Properties predicted by machine learning for known or invented materials (not simulated directly)

formula & symmetry & case & functional & remark & result \\
\hline
CrAl$_5$ & P6$_3$22, #182 & - & ML-r2SCAN & - & plasma frequency 3.46 eV \\
Ga3Ir7 & C2/m & - & ML-r2SCAN & - & plasma frequency 3.54 eV \\
Bi$_2$ZrO$_5$ & P4$_2$/n, #86 & - & ML-r2SCAN+rVV10 & - & hole mass 2.20 m_e \\
CuMoO4 & C2/m & (11-1) surface, from the bulk band edges & ML-r2SCAN+U & - & ionization energy 7.53 eV \\
CuTe$_{13}$Pd$_3$Pt & P$\bar{4}$m2, #115 & - & ML-r2SCAN+rVV10 & - & formation energy -0.21 eV per atom \\
TmSnO$_2$N(001) & Pnma, #62 & - & ML-r2SCAN & 4f levels left out & ionization energy 5.36 eV \\
cubic ThRh$_3$(110)/hexagonal YInO$_3$(10$\bar{1}$0) & - & - & ML-r2SCAN+rVV10 with HSE06 band edges & this method failed a lab check & electron barrier 0.34 eV \\
AlB$_3$O$_6$(110) & C2/c, #15 & from the bulk band edges & ML-r2SCAN & - & ionization energy 8.30 eV \\
melt-quenched amorphous AlLaON (31.2 at.% Al, 12.1 at.% La, 40.3 at.% O and 16.4 at.% N) & - & - & ML-r2SCAN+rVV10 & a learned potential made the glass & Young's modulus 124 GPa \\
LiAlGe5 & C2 & - & ML-r2SCAN+rVV10 & - & hole mass 0.274 m_e \\
Er$_5$Pt$_2$Bi(001) & I4/mcm, #140 & - & ML-BEEF-vdW, on RPBE's structures & - & adsorption energy of O by BEEF-vdW -3.30 eV \\
InGaAs$_2$/Lu$_{0.6}$Ga$_{0.4}$O$_{1.5}$ interface & - & - & ML-r2SCAN with hybrid band edges & a learned potential made the glass; this method failed a lab check & electron barrier 2.02 eV \\